Approximate values: calculated results with some random noise added.

The segregation energy per defect that approximate r²SCAN (VASP, on a learned potential's structure, cutoff ev: 450, mesh ang: 32) assigns to Cu Σ11(113) with C_i at GB site 1, C_Cu at the loose site and S_Cu at the tight site (cell ×3) is -0.48 eV.
For the segregation energy per defect of Ir Σ11(113) GB + 2 H_i (sites 1, 2) + Si_Ir (tight site), approximate r2SCAN yields about -0.53 eV.
We report the approximate r2SCAN segregation energy per defect for the Σ7 (0001) Ru twist grain boundary with V_Ru at both the roomy and the tight site as about -1.27 eV.
As for Rh Σ11(113) with P_i at GB site 1, the segregation energy per defect with approximate r2SCAN comes out at about -1.4 eV.
In approximate r²SCAN (Ansatz, on a learned potential's structure, mesh ang: 32), the segregation energy per defect associated with the Σ5(310) Mo GB co-doped with C (interstitial position 1 and compact substitutional position) and O (interstitial position 2) is -1.3 eV.
Q: What is the approximate r²SCAN (Ansatz, on a learned potential's structure, coarse mesh) segregation energy per defect for a Σ3(112) grain boundary in W with C in hole 1, in a 2-fold cell? A: -1.95 eV.
Method: approximate r2SCAN; property: segregation energy per defect; structure: Ir Σ11(113) with C_i at GB site 1; value: about 0.0 eV.
The approximate r²SCAN (Ansatz, on a learned potential's structure, mesh ang: 32) prediction for the segregation energy per defect of the Cu Σ9(221) GB with interstitial O (site 1) and substitutional S (small-volume site) is about -0.99 eV.
Method: approximate HSE06 (Ansatz, on a learned potential's structure, coarse mesh); property: segregation energy per defect; structure: a Σ11(332) grain boundary in molybdenum with host atoms replaced by oxygen at the most spacious site and by sulfur at the most crowded site; value: -1.73 eV.
As for the O-decorated Σ17(530) boundary in Cu (interstitial position 1), the segregation energy per defect with approximate r²SCAN (VASP, on a learned potential's structure, coarse mesh) comes out at -1.1 eV.
For reference, the approximate r²SCAN (Ansatz, on a learned potential's structure, mesh ang: 32) segregation energy per defect for a (202̄1) GB in Ru with P occupying interstitial site 1 and O substituting for Ru at the expanded site is -1.49 eV.
The table lists the approximate r2SCAN segregation energy per defect for the Rh Σ11(113) grain boundary with C substituted at the tight site as about 0.86 eV.
Going by approximate r²SCAN (Ansatz, relaxing), the segregation energy per defect for a Σ27(115) grain boundary in Cu with Si at interstitial site 1 should be 0.29 eV.
Turning to a (101̄3) Ru GB with C solute in interstitial void 1, the approximate r2SCAN segregation energy per defect amounts to about -1.26 eV.
The predicted segregation energy per defect for a Σ7(123) grain boundary in Rh with H in hole 1 and S in hole 3 and H for its roomy atom and P for its tight atom, using approximate r²SCAN (Ansatz, on a learned potential's structure, coarse mesh), is -0.9 eV.
The approximate r²SCAN (Ansatz, on a learned potential's structure, mesh ang: 32) value of the segregation energy per defect for a Σ5(210) grain boundary in Mo with S in hole 2 and its roomy atom taken out is about -2.97 eV.
